Machine-learning estimates, not calculations

Fd-3m LaRh2(111) on P63/mcm Ta5N6(0001)
functional: ML-r2SCAN+rVV10
separation work: 3.63 J m⁻²

I4/mmm ZrAl3(001) on P63/mmc VP(10-10)
functional: ML-r2SCAN+rVV10
separation work: 2.59 J m⁻²